Estimated by a model fitted to DFT

[surrogate r2SCAN+rVV10] TmAu(111)/CaCl₂(110) (remark: this method failed a lab check: work of separation): separation work = 0.72 J m-2
[surrogate r2SCAN+rVV10] Nb₃Te₄(101̄0)/Bi₃Se₄(0001): separation work = 1.12 J m-2
[surrogate r2SCAN+rVV10] Pm-3m TmAu(110) on P-3m1 TiSe2(0001): separation work = 1.7 J m-2
[surrogate r2SCAN+rVV10] MgAg(111)/CsICl₂(011̄2) (remark: this method failed a lab check: work of separation): separation work = 1.82 J m-2
[surrogate r2SCAN+rVV10] bcc W(110)/Ca₃SiO(001) (remark: this method failed a lab check: work of separation): separation work = 1.34 J m-2
[surrogate r2SCAN+rVV10] Ta₂AlC(0001)/InSb(110) (remark: this method failed a lab check: work of separation): separation work = 2.45 J m-2
[surrogate r2SCAN+rVV10] PtP₂(110)/Gd₃BiO₃(100): separation work = 1.61 J m-2
[surrogate r2SCAN+rVV10] hexagonal Co(0001)/YPtSb(110) (remark: this method failed a lab check: work of separation): separation work = 2.61 J m-2
[surrogate r2SCAN+rVV10] WC(101̄0)/ZnCr₂O₄(100) (remark: this method failed a lab check: work of separation): separation work = 1.88 J m-2
[surrogate r2SCAN+rVV10] CoSn₂(100)/BP(111)B (remark: this method failed a lab check: work of separation): separation work = 1.76 J m-2
[surrogate r2SCAN+rVV10] P63/mmc Ru(0001) on P63/mmc K3As(10-11) (remark: this method failed a lab check: work of separation): separation work = 1.45 J m-2
[surrogate r2SCAN+rVV10] interface between CuZn(110) and Ni₂Si(100) (Co2Si structure) (remark: this method has passed no lab check, and failed one on pairs that react): ideal work of separation (W_sep) = 3.03 J m-2
[surrogate r2SCAN+rVV10] SrPd₂(100)/La₂Sn₂O₇(100) (remark: this method failed a lab check: work of separation): separation work = 3.59 J m-2
[surrogate r2SCAN+rVV10] HfSi₂(010)/Mg₃NF₃(100) (remark: this method failed a lab check: work of separation): separation work = 1.03 J m-2
[surrogate r2SCAN+rVV10] interface between Cr(110) and Y-ended YB₂(0001) (aluminium diboride structure) (remark: this method has passed no lab check, and failed one on pairs that react): ideal work of separation (W_sep) = 3.05 J m-2
[surrogate r2SCAN+rVV10] Fm-3m TiN(100) on Fm-3m PbTe(100) (remark: this method failed a lab check: work of separation): separation work = 0.63 J m-2
[surrogate r2SCAN+rVV10] Fm-3m NiSi2(111) on Pm-3n V3Si(100): separation work = 3.6 J m-2
[surrogate r2SCAN+rVV10] TiSe(101̄0)/CuBS₂(110) (remark: this method failed a lab check: work of separation): separation work = 0.62 J m-2
[surrogate r2SCAN+rVV10] PtSi(100)/ScGe(010): separation work = 2.63 J m-2
[surrogate r2SCAN+rVV10] P21/c GeS2(001) on R-3m NaScO2(10-14): separation work = 0.36 J m-2
[surrogate r2SCAN+rVV10] interface between Pb(001) and NaCl(110) (rock salt structure) (remark: this method failed a lab check: a work of adhesion's change between two substrates): ideal work of separation (W_sep) = 0.28 J m-2
[surrogate r2SCAN+rVV10] Hf₃Si₂(110)/NbP(103): separation work = 3.88 J m-2
[surrogate r2SCAN+rVV10] Pd₃Te₂(010)/NaCl(110) (remark: this method failed a lab check: work of separation): separation work = 0.46 J m-2
[surrogate r2SCAN+rVV10] TiB(210)/NiB(010): separation work = 3.69 J m-2
[surrogate r2SCAN+rVV10] Ni₃Si(111)/YSi(010): separation work = 2.77 J m-2
[surrogate r2SCAN+rVV10] P42/n Zr3Ge(100) on Pmc21 AlInN2(100) [wurtzite (11-20)] (remark: this method failed a lab check: work of separation): separation work = 3.8 J m-2
[surrogate r2SCAN+rVV10] Ti₂AlC(0001)/MnPd(001): separation work = 3.85 J m-2
[surrogate r2SCAN+rVV10] HoTl(110)/Cd₂GeAs₄(001) (remark: this method failed a lab check: work of separation): separation work = 1.47 J m-2
[surrogate r2SCAN+rVV10] interface between Ni(001) and MoB₂(101̄4) (rhombohedral MoB₂ structure) (remark: this method has passed no lab check, and failed one on pairs that react): ideal work of separation (W_sep) = 4.34 J m-2
[surrogate r2SCAN+rVV10] ScPd₃(111)/Ru(101̄1): separation work = 4.35 J m-2
[surrogate r2SCAN+rVV10] CrB₄(101)/Ca(100): separation work = 2.66 J m-2
[surrogate r2SCAN+rVV10] Fe(100)/Pt₂Si₃(101̄0): separation work = 3.9 J m-2